These calculated values have been blurred a little, so none is exact

Formula; Symmetry; Case; Theory; Result
monoclinic HfO2; P21/c; In on Hf's site next to Sn on Hf's site; approximate HSE06; pairing energy for neutral pair from neutral constituents (energy cost of separating the pair) 0.34 eV
4H-SiC; P63mc; S on C's site next to Sc on Si's site; approximate HSE06; pairing energy for S_{C} (q = +2) + Sc_{Si} (q = -1) -> (S_{C}–Sc_{Si}) (q = +1) (energy cost of separating the pair) 1.4 eV